ML estimates for possibly hypothetical materials (not simulated directly)

With ML-r2SCAN and r2SCAN+rVV10, we obtain for KRbAs8O12F2 [P-6, No. 174] a clamped-ion dielectric permittivity ε(∞) of 3.2.

With ML-HSE06, on the structure from r2SCAN+rVV10, we obtain for Sr4MgMnPdSe5 [Ama2, No. 40] a clamped-ion dielectric permittivity ε(∞) of 5.9.

Calculations on Na2SiO3 [Cmc21, No. 36] with ML-r²SCAN yield a clamped-ion dielectric permittivity ε(∞) of 2.4.

Calculations on BaZn4S5 [P213, No. 198] with ML-r2SCAN and r2SCAN+rVV10 yield a clamped-ion dielectric permittivity ε(∞) of 5.4.

With ML-HSE, we obtain for BeBr2 [R-3m, No. 166] a clamped-ion dielectric permittivity ε(∞) of 3.0.

With ML-r2SCAN and r2SCAN+rVV10, we obtain for BiAgP2Te6 [R-3, No. 148] a clamped-ion dielectric permittivity ε(∞) of 15.

Calculations on KAcTe4 [P4/nbm, No. 125] with ML-r2SCAN and r2SCAN+rVV10 yield a clamped-ion dielectric permittivity ε(∞) of 7.8.

Calculations on Sr3ZnO4 [R3c, No. 161] with ML-HSE06, on the structure from r2SCAN yield a clamped-ion dielectric permittivity ε(∞) of 3.4.

With ML-HSE, we obtain for Y8Mg3Mn4FeO24 [Pm] a clamped-ion dielectric permittivity ε(∞) of 4.7.

With ML-HSEsol, we obtain for KCaBrF4 [Pnma, No. 62] a clamped-ion dielectric permittivity ε(∞) of 2.2.

With ML-HSE, we obtain for CsLaS2 [R-3m, No. 166] a clamped-ion dielectric permittivity ε(∞) of 4.3.

With ML-r²SCAN, we obtain for PtInSe [P21/c] a r2SCAN electronic dielectric constant of 23.